Machine-learning estimates, not calculations

3C-SiC, interstitially diffusing Zn in the 0 charge state; ML-r2SCAN; migration barrier 1.6 eV
wurtzite ZnO, Fe_Zn–V_Zn complex in the -1 charge state; ML-estimated r2SCAN; migration barrier 1.12 eV
Ru (P63/mmc), vacancy-mediated Cd diffusion, hcp, on Ru's site, paired with a vacancy of Ru; estimated r2SCAN; kinetic barrier to long-range diffusion 2.44 eV
TiO2 (I41/amd), O-site F with an adjacent O vacancy with charge +3, anatase; ML-predicted r2SCAN; kinetic barrier to long-range diffusion 1.27 eV
BeO, interstitial Ga atom in charge state +1, wurtzite; estimated r2SCAN; long-range migration barrier 0.87 eV
ZnSe (F-43m), diffusing C interstitials carrying total charge +2, zinc-blende; estimated r2SCAN; activation energy for migration 0.88 eV
CoSi2 (Fm-3m), substitutional Cd on the Si sublattice diffusing with a Si vacancy, fluorite-type; ML-predicted r2SCAN; rate-limiting migration barrier 1.94 eV
Si2N2O (Cmc21), N-site S with an adjacent N vacancy with charge +4, orthorhombic; ML-estimated r2SCAN; migration barrier 3.42 eV